These calculated values have been blurred a little, so none is exact

Crystal & Space group & System & Method & Remark & Result \\
\hline
HfZrO4 & Pc & Al on Hf's site next to N on O's site, an ordered alloy & approximate HSE & Al_Hf–N_O(+4) has rearranged away from the named sites & charge-state transition level (3+/4+) referenced to the VBM 1.32 eV \\
monoclinic hafnia & P21/c & Zr dopant on a Hf site complexed with a Si dopant on a Hf site (ZrHf–SiHf) & approximate HSE & - & charge-state transition level (0/+) under the CBM 5.11 eV \\
monoclinic zirconium dioxide & P21/c & Mg dopant on a Zr site complexed with a Mg dopant on a Zr site (MgZr–MgZr) & approximate HSE & the host may rearrange around Mg_Zr–Mg_Zr(0); the host may rearrange around Mg_Zr–Mg_Zr(-1) & charge-state transition level (-/0) referenced to the VBM 1.87 eV \\
hexagonal lanthana & P-3m1 & O self-interstitial complexed with a F dopant on an O site (O_i–F_O) & approximate HSE & the host may rearrange around F_O–O_i(+1); F_O–O_i(-1) has rearranged away from the named sites & charge-state transition level (-/+) referenced to the VBM 2.44 eV \\
InP & F-43m & Ti migration by the vacancy mechanism, zinc-blende, on In's site, paired with a vacancy of In, charge -2 & approximate HSE & - & energy barrier for three-dimensional migration 1.64 eV \\
wurtzite GaN & P63mc & Mn on Ga's site next to interstitial F & approximate HSE & Mn_Ga–F_i can rearrange into a lower defect & charge-state transition level (-/0) referenced to the VBM 1.18 eV \\
zinc(II) oxide (ZnO) & - & S dopant on an O site complexed with a N dopant on an O site (SO–NO) & approximate HSE & N_O–S_O can rearrange into a lower defect & charge-state transition level (+/2+) referenced to the VBM 0.62 eV \\
α-quartz SiO2 & P3221 & C on O's site next to Mg on Si's site & approximate HSE & - & charge-state transition level (2-/-) referenced to the VBM 5.82 eV \\
cubic scandia & - & H at an interstitial site complexed with an O-site vacancy (H_i–V_O) & approximate HSE & - & binding energy Eb (V_O^{••} + H_i^{•} → (V_O–H_i)^{•••}, > 0 is attractive) -0.64 eV \\
gallium(III) arsenide (GaAs) & - & Ga-site vacancy complexed with a N dopant on an As site (VGa–NAs) & approximate HSE & v_Ga can rearrange into a lower defect & binding energy Eb (Fermi level at the valence band maximum, > 0 is attractive) 0.02 eV \\
aluminum nitride (AlN) & - & N-site vacancy complexed with a Ca dopant on an Al site (VN–CaAl) & approximate HSE & - & charge-state transition level (+/2+) referenced to the VBM 1.37 eV \\
SiC & P63mc & Te migration by the vacancy mechanism, 4H, on Si's site, paired with a vacancy of Si, charge -2 & approximate HSE & - & (0 0 1) in-plane migration barrier 3.99 eV \\
β-gallium(III) oxide & - & Ga-site vacancy complexed with a Be dopant on a Ga site (VGa–BeGa) & approximate HSE & Be_Ga–v_Ga can rearrange into a lower defect & charge-state transition level (3-/2-) referenced to the VBM 2.44 eV \\
theta-aluminum oxide & - & O-site vacancy complexed with a F dopant on an O site (VO–FO) & approximate HSE & - & binding energy Eb (F_O^{•} + V_O^{×} → (F_O–V_O)^{•}, > 0 is attractive) 0.39 eV \\
anatase titania & - & N dopant on an O site complexed with an Al dopant on a Ti site (NO–AlTi) & approximate HSE & - & binding energy Eb (Al_Ti′ + N_O^{••} → (Al_Ti–N_O)^{•}, > 0 is attractive) 1.07 eV \\